Surrogate-model predictions

Within ML-predicted r2SCAN+rVV10, a Cu (111) coating on MgSiN2 (100) (remark: this method failed its lab check) is found to have a work of separation W_sep of 1.84 J/m².
Fm-3m HoS(100) on P6/mmm LaGa2(10-12) was studied in ML-predicted r2SCAN+rVV10, where its work of separation W_sep equals 1.32 J/m².
Y2Si2O7 (110) with a ScRh3 (111) overlayer was studied in ML-predicted r2SCAN+rVV10 (remark: this method failed a lab check: work of separation), where its work of separation W_sep equals 1.45 J/m².
Within ML-predicted r2SCAN+rVV10, a Cr (110) coating on RhSi (110) (remark: this method has passed no lab check, and failed one on pairs that react) is found to have a work of separation W_sep of 3.67 J/m².
YF3 (010) with a TbTe (100) overlayer was studied in ML-predicted r2SCAN+rVV10 (remark: this method failed a lab check: work of separation), where its work of separation W_sep equals 0.49 J/m².
Ti2GaC (0001) with a CuAu3 (100) overlayer was studied in ML-predicted r2SCAN+rVV10, where its work of separation W_sep equals 4.29 J/m².
Within ML-predicted r2SCAN+rVV10, MgI2 (0001) with a Ni3P (110) overlayer (remark: this method failed a lab check: work of separation) is found to have a work of separation W_sep of 0.34 J/m².
Pt3Si (10-1) with a Pt (111) overlayer was studied in ML-predicted r2SCAN+rVV10, where its work of separation W_sep equals 3.36 J/m².
Y2Ti2O7 (110) with a β-W (110) overlayer was studied in ML-predicted r2SCAN+rVV10 (remark: this method failed a lab check: work of separation), where its work of separation W_sep equals 2 J/m².
Within ML-predicted r2SCAN+rVV10, ZnF2 (110) with a CoSi2 (110) overlayer (remark: this method failed a lab check: work of separation) is found to have a work of separation W_sep of 0.9 J/m².
I4/mcm V5Si3(100) on Fm-3m LaSb(100) was studied in ML-predicted r2SCAN+rVV10, where its work of separation W_sep equals 2.52 J/m².
Pmn21 TaIrTe4(001) on P63/mmc Nd(0001) was studied in ML-predicted r2SCAN+rVV10, where its work of separation W_sep equals 1.78 J/m².
Cmcm SrSn(001) on I4/mmm MoSi2(001) was studied in ML-predicted r2SCAN+rVV10, where its work of separation W_sep equals 1.48 J/m².
Within ML-predicted r2SCAN+rVV10, ThTe (111) with a NbPd3 (001) overlayer is found to have a work of separation W_sep of 2.95 J/m².
BaTiF6 (11-20) with a TbVO4 (100) overlayer was studied in ML-predicted r2SCAN+rVV10, where its work of separation W_sep equals 0.51 J/m².
Within ML-predicted r2SCAN+rVV10, Mo (110) with a SiTe2 (01-11) overlayer is found to have a work of separation W_sep of 3.29 J/m².